Within ML-r2SCAN+rVV10 with HSE06 band edges, zirconium silicate (100) [I4_1/amd] with a silver gallium sulfide (101) [I-42d] overlayer is found to have a VBM of AgGaS2 relative to ZrSiO4 of 3.21 eV.

The (110) surface of Be2GeSiAs4 [I-42m] was studied in ML-r2SCAN+rVV10, where its E_vac − E_VBM equals 5.32 eV.

Ac2MgO6Ti [#14] was studied in ML-r2SCAN+rVV10, where its static dielectric constant ε0 equals 31.1.

Within ML-r2SCAN+rVV10, Fm-3m NdTe(100) on P63/mmc AuSn(10-11) (remark: this method failed a lab check) is found to have a work of separation W_sep of 1.50 J/m^2.

Within ML-r2SCAN+rVV10, Fd-3m TiW(100) [bcc (100)] on Pm-3m ZrRu(100), fit 4 (remark: this method failed a lab check) is found to have a work of separation W_sep of 5.47 J/m^2.

Within ML-r2SCAN with HSE06 band edges, 4H-SiC(000-1) contacted by La4Rh3 (remark: this method failed a lab check) is found to have an n-type barrier height of 1.87 eV.

Within ML-r2SCAN, the (21-30) surface of AlNbN2 [P63mc] is found to have a γ_surf of 2.32 J/m^2.

As6Ca7Sn [#72] was studied in ML-r2SCAN+rVV10, where its average electron effective mass equals 0.64 m_e.